# Values estimated by a neural network (not simulated directly)

yttrium nitride(0001) surface (P6_3/mmc, no. 194) by ML-r2SCAN+rVV10 => IP 3.74 eV
SnLi2Te3(110) surface (Cmc2_1, no. 36) by ML-r2SCAN+rVV10 => IP 5.62 eV
SnAl2CdN4(010) surface (Pmn2_1, no. 31) by ML-r2SCAN+rVV10 => IP 5.35 eV
Cu4Bi4K2Se9(20-1) surface (C2/m, no. 12) by ML-DFT-r2SCAN => IP 4.02 eV
Tl2SiTe4(001) surface (P2_1/c, no. 14) by ML-DFT-r2SCAN => IP 4.87 eV
YBiTe3(001) surface (P2_1/m, no. 11) by ML-r2SCAN+D4 => IP 5.67 eV
Ra2AlNbO6 (P63mc), (11-20) surface by ML-DFT-r2SCAN => IP 5.78 eV
Ga3AlO6 (Pna21), (010) surface by ML-DFT-r2SCAN => IP 7.38 eV
Sr7Y2O10 (R-3m), (0001) surface by ML-DFT-r2SCAN => IP 4.82 eV
cesium tungstate(001) surface (Pm, no. 6) by ML-DFT-r2SCAN => IP 5.68 eV
strontium orthoborate(110) surface (I-4, no. 82) by ML-r2SCAN+U+rVV10 => IP 4.32 eV
calcium bromide(0001) surface (P-3m1, no. 164) by ML-r2SCAN+rVV10 => IP 7.84 eV
Al3CuAs2Se2(001) surface (P-4m2, no. 115) by ML-DFT-r2SCAN => IP 5.51 eV
V6Rb4K4O19(103) surface (I4/m, no. 87) by ML-DFT-r2SCAN => IP 5.69 eV
Ba2CeF8 (C2/m), (010) surface by ML-DFT-r2SCAN => IP 7.83 eV
La4Ga2O9 (C2/c), (100) surface by ML-DFT-r2SCAN => IP 4.87 eV
SnCu3O5(100) surface (P2_1/c, no. 14) by ML-DFT-r2SCAN => IP 5.65 eV
CsZnPdF5 (Fdd2), (010) surface by ML-DFT-r2SCAN => IP 5.70 eV
magnesium hydrogen sulfate(012) surface (P2_1/c, no. 14) by ML-DFT-r2SCAN => IP 8.23 eV
YAgRbCl5(10-1) surface (C2/c, no. 15) by ML-r2SCAN+rVV10 => IP 6.65 eV
CdNa6GeSb4(101) surface (P2_1/m, no. 11) by ML-DFT-r2SCAN => IP 3.27 eV
Be3Ba2N3F(100) surface (Cmce, no. 64) by ML-DFT-r2SCAN => IP 2.22 eV
SnNa2SrS4(100) surface (I222, no. 23) by ML-r2SCAN+rVV10 => IP 6.33 eV
Na2I5Cl (Pmma), (001) surface by ML-DFT-r2SCAN => IP 6.17 eV